Calculated results with some random noise added

{"formula": "sinoite (disilicon dinitride oxide)", "case": "defect pair of a substitutional Al impurity at the Si site and a missing N atom", "xc": "approximate HSE06 hybrid DFT", "remark": "Al_Si–v_N can rearrange into a lower defect; v_N can rearrange into a lower defect", "pair binding energy (Al_Si^-1 + V_N^-1 → (Al_Si–V_N)^-2, energy cost of separating the pair) [eV]": -0.78}
{"formula": "alpha-quartz silicon dioxide", "case": "defect pair of a substitutional Mg impurity at the Si site and a K interstitial", "xc": "approximate HSE06 hybrid DFT", "E(0/-1) - E_VBM [eV]": 2.63}
{"formula": "aluminum nitride (AlN)", "case": "defect pair of a substitutional Y impurity at the Al site and a missing Al atom", "xc": "approximate HSE06 hybrid DFT", "remark": "Y_Al–v_Al can rearrange into a lower defect", "E(0/-1) - E_VBM [eV]": 1.52}
{"formula": "SiC", "sg": "P63mc", "case": "vanadium migration by the interstitial mechanism, 4H, charge +2, unpaired electrons: 3", "xc": "approximate r2SCAN meta-GGA", "barrier to migration along the (0 0 1) plane [eV]": 3.54}
{"formula": "β-silicon nitride", "case": "defect pair of a substitutional Mg impurity at the Si site and a substitutional Mg impurity at the Si site", "xc": "approximate HSE06 hybrid DFT", "remark": "the host may rearrange around Mg_Si–Mg_Si(0); the host may rearrange around Mg_Si–Mg_Si(-1)", "E(0/-1) - E_VBM [eV]": 0.72}
{"formula": "HfO2", "sg": "Pca21", "case": "Si on Hf's site next to Ti on Hf's site", "xc": "approximate HSE06 hybrid DFT", "remark": "the host may rearrange around Si_Hf–Ti_Hf(+2)", "pair binding energy (Si_Hf^+1 + Ti_Hf^+1 → (Si_Hf–Ti_Hf)^+2, energy cost of separating the pair) [eV]": 0.67}
{"formula": "α-Al2O3", "sg": "R-3c", "case": "C on Al's site next to Si on Al's site", "xc": "approximate HSE06 hybrid DFT", "pair binding energy (C_Al^+2 + Si_Al^+1 → (C_Al–Si_Al)^+3, energy cost of separating the pair) [eV]": 0.21}
{"formula": "HfZrO4", "sg": "Pc", "case": "La on Zr's site next to W on Hf's site, an ordered alloy", "xc": "approximate HSE06 hybrid DFT", "remark": "some electrons of La_Zr–W_Hf(-4) may be the host's own; some electrons of W_Hf(-3) may be the host's own", "pair binding energy (La_Zr^-1 + W_Hf^-3 → (La_Zr–W_Hf)^-4, energy cost of separating the pair) [eV]": -0.3}
{"formula": "Y3Al5O12", "sg": "Ia-3d", "case": "La migration by the interstitial mechanism, garnet, charge +3", "xc": "approximate r2SCAN meta-GGA", "remark": "r2SCAN's barrier changed by -0.34 eV from the smaller supercell to the larger, so it may not be converged in the cell's size; In r2SCAN a form with the displaced host atom further from the guest, or the host further rearranged, lies up to 0.4 eV below the lowest compact form", "migration barrier in all three dimensions [eV]": 1.26}
{"formula": "monoclinic ZrO2", "sg": "P21/c", "case": "N on O's site next to interstitial H", "xc": "approximate HSE06 hybrid DFT", "pair binding energy (E_F = E_v + E_g/2, energy cost of separating the pair) [eV]": 0.4}
{"formula": "β-Ga2O3", "sg": "C2/m", "case": "Hf on Ga's site next to In on Ga's site", "xc": "approximate HSE06 hybrid DFT", "pair binding energy (neutral pair from neutral constituents, energy cost of separating the pair) [eV]": -0.03}
{"formula": "aluminum arsenide (AlAs)", "case": "S–vacancy pair moving on the As sublattice, 2- charge state", "xc": "approximate r2SCAN meta-GGA", "migration barrier in all three dimensions [eV]": 2.85}
{"formula": "gallium(III) arsenide (GaAs)", "case": "defect pair of antisite Ga on the As sublattice and a missing As atom", "xc": "approximate HSE06 hybrid DFT", "remark": "Ga_As–v_As can rearrange into a lower defect; v_As can rearrange into a lower defect", "pair binding energy (Ga_As^0 + V_As^+1 → (Ga_As–V_As)^+1, energy cost of separating the pair) [eV]": 1.02}
{"formula": "α-quartz germanium oxide", "sg": "P3121", "case": "defect pair of a substitutional Al impurity at the Ge site and a missing O atom", "xc": "approximate HSE06 hybrid DFT", "remark": "a lower state of Al_Ge–v_O(+2) may be missing", "pair binding energy (Fermi level at the host's own trapped hole's level, energy cost of separating the pair) [eV]": 0.14}
{"formula": "IGZO (InGaZnO4)", "sg": "P2/m", "case": "defect pair of a substitutional Sn impurity at the Ga site and a substitutional W impurity at the In site, alloy with ordered site occupancy", "xc": "approximate HSE06 hybrid DFT", "remark": "Sn_Ga–W_In(+3) can rearrange into a lower defect", "pair binding energy (Sn_Ga^+1 + W_In^+2 → (Sn_Ga–W_In)^+3, energy cost of separating the pair) [eV]": -0.57}
{"formula": "wurtzite GaN", "sg": "P63mc", "case": "Ca on Ga's site next to Ca on Ga's site", "xc": "approximate HSE06 hybrid DFT", "E_CBM - E(-1/-2) [eV]": 1.55}